tetragonal Sn(100)/β-Li3Sb(110) stack
functional: ML-r2SCAN+rVV10
interface dipole: 0.16 eV

C2/c LiTa3O8(110) on P-3m1 HfS2(0001)
functional: ML-r2SCAN+rVV10
interface dipole: 0.43 eV